Surrogate-model predictions

With estimated r2SCAN+rVV10, we obtain for R-3m NaYS2(0001) on I-42m Cu2CdSnS4(001) a work of separation of 0.44 J/m².

Calculations on Pa-3 CuS2(100) on Pm-3n Nb3Au(100) with estimated r2SCAN+rVV10 yield a work of separation of 3.85 J/m².

With estimated r2SCAN+rVV10, we obtain for the Fm3̄m HfO₂(110)/Cmc2₁ Sr₂Nb₂O₇(010) interface a work of separation of 1.17 J/m².

With estimated r2SCAN+rVV10, we obtain for the P6₃/mmc Ru(0001)/I4/mmm KAgO(110) interface (remark: this method failed a lab check: work of separation) a work of separation of 0.89 J/m².

Calculations on Pbcn W2C(010) on Im-3m Mo(110) with estimated r2SCAN+rVV10 yield a work of separation of 5.54 J/m².

With estimated r2SCAN+rVV10, we obtain for the C2/c Nb₂O₅(100)/Fm3̄m CaF₂(110) interface a work of separation of 0.82 J/m².

Calculations on the Cmcm ZrSi₂(001)/Pm3̄m TiRu(111) interface with estimated r2SCAN+rVV10 yield a work of separation of 4.09 J/m².

With estimated r2SCAN+rVV10, we obtain for the Cmcm Y₃Ge₄(001)/R3̄m Ba₃Nb₂O₈(0001) interface (remark: this method failed a lab check: work of separation) a work of separation of 1.09 J/m².

With estimated r2SCAN+rVV10, we obtain for the Pm3̄m NiAl(110)/Fm3̄m LaSe(100) interface a work of separation of 1.59 J/m².

With estimated r2SCAN+rVV10, we obtain for Os(0001)/Ga-ended Ti₂GaC(0001) (remark: this method has passed no lab check, and failed one on pairs that react) a work of separation of 4.18 J/m².

Calculations on the P6₃/mmc Nb₂AlC(0001)/I4₁22 CdAs₂(100) interface with estimated r2SCAN+rVV10 (remark: this method failed a lab check: work of separation) yield a work of separation of 3.17 J/m².

With estimated r2SCAN+rVV10, we obtain for Cmcm FeAl6(111) on Pm-3m ZrRu(110) a work of separation of 3.68 J/m².